Approximate values: calculated results with some random noise added.

We report the approximate HSE06 metastable transition level ε(0/+1) measured from the VBM for Hf on Al's site next to interstitial O in α-Al2O3 (R-3c) as 3.56 eV.
The approximate HSE06 with spin–orbit coupling number for the conduction band offset Ec(second layer) − Ec(first layer) of a CdSe/HgxZn1−xTe (x = 0.0625) heterostructure, strained to Hg0.0625Zn0.9375Te (001) is 1.1 eV.
The approximate r2SCAN number for the metastable transition level ε(+1/+2) measured from the VBM of the C-Ga pair (C_N–Ga_i) in GaN (gallium mononitride) is 2.1 eV.
Turning to In on Ga's site next to S on N's site in wurtzite GaN (P63mc), the approximate HSE06 pair binding energy ((In_Ga-S_N)^{•} formed from In_Ga^{×} + S_N^{•}, energy released on pairing) amounts to -0.2 eV.
For the E_rel (substitutional, Si atomic layer 2, main interface site = 0) for GaP on Si(001) with Bi incorporated on Si sites at the interface (1.69 x 10^14 cm^-2), the approximate r2SCAN value is 0.0 eV.
What does approximate HSE06 give for the pair binding energy ((F_O-H_i)^{••} formed from F_O^{•} + H_i^{•}, energy released on pairing) of F on O's site next to interstitial H in rutile GeO2 (P42/mnm)? about -0.21 eV.
Modelling the Al-F pair (Al_Zr–F_O) in monoclinic zirconium oxide with approximate r2SCAN, one finds that the minimum energy found with respect to the nearest pair for charge 0 and defect–defect distance 3.61 Å is 0.53 eV.
For Pnma IrGe(011) on P3221 SiO2(10-10) (remark: this method failed a lab check: a barrier's change between two metals on one substrate), the hole injection barrier at the approximate r²SCAN+rVV10 with HSE06 band edges level of theory is about 3.01 eV.
According to approximate HSE06 with spin–orbit coupling, the conduction band offset Ec(second layer) − Ec(first layer) for In0.375Ga0.625As/Al0.375Ga0.625As0.5625Sb0.4375 on InP(001) equals 0.76 eV.
The approximate HSE06 number for the pair binding energy (EF at the CBM, energy released on pairing) of Al on Ge's site next to Hf on Ge's site in α-quartz GeO2 (P3121) is about -0.3 eV.
The approximate r²SCAN (VASP, on a learned potential's structure, cutoff ev: 450, mesh ang: 32, semicore: True) prediction for the segregation energy per defect of a Σ11(332) CSL boundary in Mo missing the atom with the most free volume is -2.7 eV.
The approximate r2SCAN result for the energy barrier for migration within the (0 0 1) plane of P migration by the interstitial mechanism in SiC (P63mc, 4H, charge -1) is 1.82 eV.
System: S on N's site next to Sc on Al's site in wurtzite AlN (P63mc); functional: approximate PBE0; transition level ε(0/+1) measured from the VBM: about 5.56 eV.
Applied to La migration by the interstitial mechanism in WSe2 (P63/mmc, bulk 2H, charge +3) (remark: r2SCAN's barrier changed by -0.38 eV from the smaller supercell to the larger, so it may not be converged in the cell's size), approximate HSE06 gives the energy barrier for migration within the (0 0 1) plane as about 1.62 eV.
This section concerns Zn in place of Al or Ga at the interface of AlAs on GaAs(001) (1.56×10¹⁴ per cm²), whose E_seg (relative to bulk AlAs) in approximate r2SCAN is -0.14 eV.
Within the approximate r2SCAN approximation, the E_seg (relative to bulk In0.5Ga0.5As) for Al substituting for Ga or In at the In0.5Ga0.5As/InP(001) interface (1.43 x 10^14 cm^-2) takes the value -0.14 eV.
